Estimated by a model fitted to DFT

crystal & symmetry & system & method & remark & result \\
\hline
tetragonal rutile stannic oxide & - & Zn–Ti defect pair (Zn$_{Sn}$–Ti$_{Sn}$) & ML-predicted hybrid DFT (HSE06) & shallow levels aren't counted & transition level ε(1-/2-) measured down from the CBM 1.31 eV \\
zinc telluride & F$\bar{4}$3m & O–Si defect pair (O$_{i}$–Si$_{Zn}$) & ML-hybrid DFT (HSE06) & shallow levels aren't counted & transition level ε(2+/0) measured down from the CBM 1.07 eV \\
β-gallia & C2/m & Li–C defect pair (Li$_{i}$–C$_{Ga}$) & ML-hybrid DFT (HSE06) & shallow levels aren't counted & transition level ε(2+/0) measured down from the CBM 0.27 eV \\
baddeleyite-type hafnium dioxide & - & Li–Cu defect pair (Li$_{i}$–Cu$_{i}$) & ML-predicted hybrid DFT (HSE06) & shallow levels aren't counted & transition level ε(3+/2+) measured down from the CBM 3.58 eV \\
zircon-type hafnium orthosilicate & - & C–B defect pair (C$_{O}$–B$_{Si}$) & ML-estimated hybrid DFT (HSE06) & shallow levels aren't counted & transition level ε(0/1-) measured down from the CBM 3.23 eV \\
4H-SiC & P63mc & P on C's site next to Se on Si's site & ML-estimated hybrid DFT (HSE06) & shallow levels aren't counted & transition level ε(3+/2+) measured down from the CBM 2.07 eV \\
theta-Al2O3 & C2/m & Y on Al's site next to interstitial Cr & surrogate hybrid DFT (HSE06) & shallow levels aren't counted & transition level ε(1+/0) measured down from the CBM 1.85 eV \\
c-silicon & - & Ge–Ag defect pair (Ge$_{Si}$–Ag$_{Si}$) & surrogate hybrid DFT (HSE06) & shallow levels aren't counted & transition level ε(1+/0) measured down from the CBM 0.95 eV \\